silicon lanthanum boron oxynitride glass (Si0.78La0.16B0.06O1.725N0.11) by ML-r2SCAN with HSE06's shift (remark: a learned potential made the glass; this method failed a lab check) => estimated optical gap E<sub>opt</sub> from Tauc extrapolation 6.15 eV